Machine-learning estimates, not calculations

We ran ML-estimated r2SCAN+rVV10 on the Er$_{2}$O$_{2}$Se(01$\bar{1}$1) [P$\bar{3}$m1]/K$_{2}$S(110) [Fm$\bar{3}$m] interface and found that its work of interfacial separation is 0.44 J m⁻².

When the Sn(101) [I4$_{1}$/amd]/MgTa$_{2}$O$_{6}$(101) [P4$_{2}$/mnm] interface is calculated with ML-estimated r2SCAN+rVV10 (remark: this method failed a lab check: work of separation), the work of interfacial separation is 0.53 J m⁻².

We ran ML-estimated r2SCAN+rVV10 on the YRh$_{2}$(111) [Fd$\bar{3}$m]/W(100) [Im$\bar{3}$m] interface and found that its work of interfacial separation is 4.4 J m⁻².

We ran ML-estimated r2SCAN+rVV10 on the Ir(110) [Fm$\bar{3}$m]/HfRu(100) [Pm$\bar{3}$m] interface and found that its work of interfacial separation is 6.15 J m⁻².

We ran ML-estimated r2SCAN+rVV10 on Pnma Pt2Ge3(100) on P-31m Ta2N(10-10) and found that its work of interfacial separation is 3.45 J m⁻².

When the YCo$_{5}$(10$\bar{1}$0) [P6/mmm]/SnSe(100) [Pnma] interface is calculated with ML-estimated r2SCAN+rVV10 (remark: this method failed a lab check: work of separation), the work of interfacial separation is 2.05 J m⁻².

When Fm-3m PbSe(110) on Fm-3m SrSe(100) is calculated with ML-estimated r2SCAN+rVV10, the work of interfacial separation is 0.44 J m⁻².

When the HfIr$_{3}$(111) [Pm$\bar{3}$m]/V$_{2}$GaC(0001) [P6$_{3}$/mmc] interface is calculated with ML-estimated r2SCAN+rVV10, the work of interfacial separation is 6.56 J m⁻².

We ran ML-estimated r2SCAN+rVV10 on the LuIr$_{2}$(110) [Fd$\bar{3}$m]/MgPdF$_{6}$(01$\bar{1}$2) [R$\bar{3}$] interface (remark: this method failed a lab check: work of separation) and found that its work of interfacial separation is 5.49 J m⁻².

When a film of Ir(001) on Si-terminated Mo$_{5}$Si$_{3}$(110) is calculated with ML-estimated r2SCAN+rVV10 (remark: this method has passed no lab check, and failed one on pairs that react), the work of separation (WoS) is 4.83 J m⁻².

When I4/mmm NbPd3(001) on Pm-3m TiIr3(110) is calculated with ML-estimated r2SCAN+rVV10, the work of interfacial separation is 5.87 J m⁻².

We ran ML-estimated r2SCAN+rVV10 on a film of Zn(0001) on MoC(10$\bar{1}$1) (remark: this method has passed no lab check, and failed one on pairs that react) and found that its work of separation (WoS) is 2.48 J m⁻².